Estimates from a network trained on simulations for real and hypothetical materials (not calculations):

PbCN2 (Pnma), Co on Pb's site, in the growth that favours it most by ML-r2SCAN with HSE06 band edges (remark: further charges may be stable) → energy of defect formation with the Fermi level at the gap centre 2.0 eV
MgTiO3 (R3c), F_O by an ML model of the study of a defect (r2SCAN, against HSE06's band edges, with one trapped carrier's self-interaction removed) (remark: further charges may be stable) → E_f(defect) at E_F = (E_V + E_C)/2 for the most favorable chemical potentials -1.0 eV
CuZrPS (R3m), Ti_Cu, under the most favorable growth conditions for the defect by ML-r2SCAN with HSE06 band edges (remark: further charges may be stable) → energy of defect formation with the Fermi level at the gap centre 1.7 eV
CuAl2SbO6 (P6_3/mcm), Mg_Cu, under the most favorable growth conditions for the defect by ML-r2SCAN with HSE06 band edges (remark: further charges may be stable) → energy of defect formation with the Fermi level at the gap centre 1.6 eV
Sr3Sc2O6 (I4/mmm), La_Sr, under the most favorable growth conditions for the defect by ML-r2SCAN with HSE06 band edges (remark: further charges may be stable) → energy of defect formation with the Fermi level at the gap centre -1.7 eV
RhF3 (R-3c), H_i, under the most favorable growth conditions for the defect by ML-r2SCAN with HSE06 band edges (remark: further charges may be stable) → energy of defect formation with the Fermi level at the gap centre 1.2 eV
BeZnSi2P4 (I-4), V on Be's site, in the growth that favours it most by ML-r2SCAN with HSE06 band edges (remark: further charges may be stable) → energy of defect formation with the Fermi level at the gap centre 1.3 eV
Sc3InS6 (R3), N_S, under the most favorable growth conditions for the defect by ML-r2SCAN with HSE06 band edges (remark: further charges may be stable) → energy of defect formation with the Fermi level at the gap centre 2.0 eV